## RbMg4Sb3 (space group P4/mmm)
ML-r²SCAN and r²SCAN+rVV10 results
ε$_∞$: 7.62

## Na$_4$Al$_2$TaNbO$_{10}$ (space group Pm)
ML-DFT-r2SCAN results
r2SCAN-calculated ε$_{inf}$: 3.67

## DyLiOSe (space group P4/nmm)
ML-DFT-r2SCAN results
ε$_∞$: 5.14

## RbAl$_3$(SO$_4$)$_2$(OH)$_6$ (space group R-3m)
ML-DFT-HSE06 results
ε$_∞$: 2.44